compound & method & remark & electron barrier [eV] \\
\hline
PdTe₂/single-layer InSe junction & ML-r2SCAN+rVV10 with HSE06 band edges & this method failed a lab check & 0.7 \\
Rh(111)/single-layer MoTe₂ junction & ML-r2SCAN+rVV10 with HSE06 band edges & this method failed a lab check & 0.8 \\
TaSe₂/single-layer PbI₂ junction & ML-r2SCAN+rVV10 with HSE06 band edges & this method failed a lab check & 1.4 \\
monolayer phosphorene on TiS2 & ML-r2SCAN+rVV10 with HSE06 band edges & this method failed a lab check & 1.3 \\